Estimates, from a fitted model

For each compound: ML-estimated electrical resistivity ρ [μΩ·cm]; ML-estimated coefficient of thermal conductivity [W m⁻¹ K⁻¹]
Hf₃Si | 120 5.6
CoCuTe2 | 81 11.0
Mo0.61Pd0.39 | 24.6 35.1
La2Co17 | 52 16.7
As₆Ca₃Mo₈P₈ | 132 7.3
NdAl₁.₆Si₀.₄ | 70 13.5
GePd₂ | 27.7 28.2
CeNiP₃ | 200 3.29
N₂TaZr | 43.3 30.9
Au5ZnSb | 30.5 24.6
ErW₃ | 33.0 27.7
AuVZr | 76 7.3
Y3AlN | 42.2 21.3
Co₂LuSn | 46.3 20.6
Mn₀.₀₁₀₈Co₁.₀₆₉₂Ge (P2₁3, #198) | 126 2.65
I4/mmm LuFe2CB2 | 88 15.3
SrAl₄Ir₁.₉₅P₀.₀₅ (P4/ncc, #130) | 59 15.9
CaSiZn | 85 4.09
Re0.04Pt0.96 | 18.5 41.4
PrP2Ru2 | 99 11.7
Ce3In0.95Ga0.05C0.934N0.025 | 173 1.50
Os₂P₂Sr | 56 18.8
CrHoP₂ | 147 5.2
BaPrSi | 246 1.92
As₃Pr₂ | 204 1.73
AuGe₂ | 43.0 18.4
CuGeHo | 67 7.2
Ga₂Mo₂Si | 98 9.0
WCa4Ni2N4 | 68 8.3
Ce₃In₀.₄La₀.₆O₀.₈₇ | 94 5.3
CaFe₂As₁.₀₃P₀.₉₇ | 138 3.78
CeGa₃Ni (I4mm, #107) | 55 15.8